Approximate values from a learned model for materials that may not exist (not simulated directly).

We ran ML-r2SCAN+rVV10 on F-43m InSb(100) on Cmc21 BaZnF4(110) (remark: this method failed a lab check) and found that its work of separation is 0.55 J/m^2. We ran ML-r²SCAN on Al16Ru7Zr6(211) surface (Fm-3m) and found that its surface energy γ is 2.06 J/m^2. We ran ML-r2SCAN with HSE06's shift on As0.54Te0.23Sn0.13Sb0.1 glass (remark: a learned potential made the glass; this method failed a lab check) and found that its estimated Tauc band gap is 0.32 eV. We ran ML-r²SCAN on a neutral vacant palladium site in SnPdTi (F-43m) (under palladium-rich conditions) and found that its formation energy E_f is 2.69 eV.